At the ML-r²SCAN+rVV10 with HSE06 band edges level, CuZn(110) bonded to Sc2Si2O7(110) (thortveitite type) shows a Schottky barrier to the conduction band of 1.94 eV.
At the ML-DFT-HSE06 level, SrGaIO6 in P312 shows an estimated VBM–CBM gap of 4.64 eV.